{"formula": "(130)-oriented KGdMnSe3 surface", "sg": "No. 63", "case": "from the bulk band edges", "xc": "ML-HSE06", "ionization energy [eV]": 5.25}
{"formula": "(110)-oriented lithium hypophosphite surface", "sg": "No. 15", "case": "from the bulk band edges", "xc": "ML-r2SCAN", "ionization energy [eV]": 7.09}
{"formula": "V9O21(PO4)", "sg": "No. 82", "case": "(001) surface, from the bulk band edges", "xc": "ML-HSE06", "ionization energy [eV]": 8.96}
{"formula": "AlZrPO6", "sg": "P42nm", "case": "(110) surface, from the bulk band edges", "xc": "ML-r2SCAN", "ionization energy [eV]": 7.61}
{"formula": "(110)-oriented Be2GaPN4 surface", "sg": "No. 82", "case": "from the bulk band edges", "xc": "ML-HSE06", "ionization energy [eV]": 7.44}
{"formula": "(110)-oriented C24H20BLi surface", "sg": "No. 121", "case": "from the bulk band edges", "xc": "ML-r2SCAN+rVV10", "ionization energy [eV]": 5.51}
{"formula": "(111)-oriented silver indium sulfide surface", "sg": "No. 84", "case": "from the bulk band edges", "xc": "ML-r2SCAN+rVV10", "ionization energy [eV]": 6.16}
{"formula": "HgSiS", "sg": "Pmn21", "case": "(010) surface, from the bulk band edges", "xc": "ML-HSE06", "ionization energy [eV]": 5.21}
{"formula": "(001)-oriented lanthanum oxybromide surface", "sg": "No. 129", "case": "from the bulk band edges", "xc": "ML-r2SCAN+rVV10", "ionization energy [eV]": 7.40}
{"formula": "(101)-oriented Gd2Mg2Si2Pt2O13 surface", "sg": "No. 2", "case": "from the bulk band edges", "xc": "ML-r2SCAN", "ionization energy [eV]": 6.29}
{"formula": "(12-32)-oriented titanium(IV) sulfate surface", "sg": "No. 146", "case": "from the bulk band edges", "xc": "ML-r2SCAN", "ionization energy [eV]": 9.49}
{"formula": "(110)-oriented Ga2WN4 surface", "sg": "No. 31", "case": "from the bulk band edges", "xc": "ML-r2SCAN", "ionization energy [eV]": 6.11}